# Machine-learning estimates for possibly hypothetical materials (not first-principles results)

| Crystal | System | Method | Formation energy of a close antisite pair [eV] |
|---|---|---|---|
| chalcopyrite GaInAs2 | paired Ga-on-In and In-on-Ga antisites, charge: 0 | ML-r²SCAN+rVV10 | 0.07 |